Learned estimates of DFT results for known or invented materials (not first-principles results):

We ran ML-r2SCAN, without spin-orbit coupling, over all directions on GaMn6O12 in P1 and found that its conduction-band effective mass is 3 m0.

We ran ML-r2SCAN on BaCaS2 in R-3m and found that its conduction-band effective mass is 0.5 m0.

We ran ML-r2SCAN+rVV10 on AgCd6Cl24Cu3Pb2 in P-1 and found that its conduction-band effective mass is 11 m0.

We ran ML-r2SCAN+rVV10 on C12H9N2O5PMg in P21/m and found that its conduction-band effective mass is 6 m0.